Estimates for ideal, clean interfaces

Q: What does ML-estimated r2SCAN+rVV10 give for the Al (110)/CuS2 (100) interface?
A: The work of separation per unit area is 1.62 J/m^2.

Task: estimate the ML-estimated r2SCAN+rVV10 result for Ca(111) on TiSi2(001) (C49 structure) (remark: this method has passed no lab check, and failed one on pairs that react).
Answer: interface separation energy 1.86 J/m^2

Q: What does ML-estimated r2SCAN+rVV10 give for the Ni3Sn4 (20-1)/ScVO4 (100) interface (remark: this method failed a lab check: work of separation)?
A: The work of separation per unit area is 0.46 J/m^2.

Q: What does ML-estimated r2SCAN+rVV10 give for the Sc2C (10-10)/Ta (100) interface?
A: The work of separation per unit area is 3.48 J/m^2.

Task: estimate the ML-estimated r2SCAN+rVV10 result for the cubic TaN (100)/WTe2 (001) interface.
Answer: work of separation per unit area 1.14 J/m^2

Q: What does ML-estimated r2SCAN+rVV10 give for the YNiBi (110)/Mg2Ge (110) interface?
A: The work of separation per unit area is 1.88 J/m^2.

Q: What does ML-estimated r2SCAN+rVV10 give for the BaSe3 (101)/TeO3 (0001) interface?
A: The work of separation per unit area is 1.82 J/m^2.

Q: What does ML-estimated r2SCAN+rVV10 give for BaWO4 (101) (scheelite structure) covered by W (110) (remark: this method failed a lab check: a work of adhesion's change between two substrates)?
A: The interface separation energy is 0.63 J/m^2.

Task: estimate the ML-estimated r2SCAN+rVV10 result for the LaPt2 (110)/Na2O (110) interface (remark: this method failed a lab check: work of separation).
Answer: work of separation per unit area 1.61 J/m^2

Q: What does ML-estimated r2SCAN+rVV10 give for the ScB12 (100)/Sr3GeO (010) interface (remark: this method failed a lab check: work of separation)?
A: The work of separation per unit area is 1.99 J/m^2.

Task: estimate the ML-estimated r2SCAN+rVV10 result for C-terminated W2C (110) (ζ-Fe2N structure) covered by Y (0001) (remark: this method has passed no lab check, and failed one on pairs that react).
Answer: interface separation energy 3.89 J/m^2

Q: What does ML-estimated r2SCAN+rVV10 give for the FeAl3Si2 (100)/BaHCl (001) interface (remark: this method failed a lab check: work of separation)?
A: The work of separation per unit area is 0.33 J/m^2.